Output of a DFT surrogate for materials that may not exist (not first-principles results)

orthorhombic Ag₅BiTe₄(001) [Pmmn] / ML-r2SCAN+rVV10 / surface energy 0.32 J/m2
Ir(111)–NaTaO₃(010) interface / ML-r2SCAN+rVV10 (remark: this method failed a lab check) / work of separation 0.68 J/m²
triclinic CsP₂S₄(010) [P1̄] / ML-r2SCAN+rVV10 / ionization potential 5.21 eV
monoclinic Cl₅KLiSc [C2/c] / ML-r2SCAN+rVV10 / predicted band gap 4.20 eV
rhombohedral BaNi₄O₈(0001) [R3̄m], from the bulk band edges / ML-DFT (r2SCAN) / ionization potential 2.18 eV
Ni₃Sn₄ on an AlGaAs₂(001) substrate / ML-r2SCAN with HSE06 band edges (remark: this method failed a lab check) / electron barrier 0.98 eV
glassy boron aluminum oxynitride (Al/(B+Al) = 0.17, N/(N+O) = 0.07) / ML-r2SCAN+rVV10 (remark: a learned potential made the glass) / formation energy -2.50 eV/atom
triclinic AsBiS₈Zn₃Zr [P1̄] / ML-DFT (r2SCAN) / electron effective mass 0.74 m_e